Estimated by a model fitted to DFT

Compound	System	Method	Binding energy (positive if they attract) (P_O(+3) + Si_Hf(0) → P_O–Si_Hf(+3)) [eV]
baddeleyite-type HfO2	single P atom replacing O adjacent to Si substituting for Hf	ML-predicted HSE06	3.17